crystal & functional & remark & electron barrier height [eV] \\
\hline
rhodium ditelluride/bismuth telluride monolayer contact & ML-r2SCAN+rVV10 with HSE06 band edges & this method failed a lab check & -0.23 \\
nickel disilicide (110)/tungsten disulfide monolayer contact & ML-r2SCAN+rVV10 with HSE06 band edges & this method failed a lab check & 1.01 \\
monolayer WSe2 on TaN(100) & ML-r2SCAN+rVV10 with HSE06 band edges & this method failed a lab check & 0.44 \\
nickel (111)/hafnium diselenide monolayer contact & ML-r2SCAN+rVV10 with HSE06 band edges & this method failed a lab check & 0.23 \\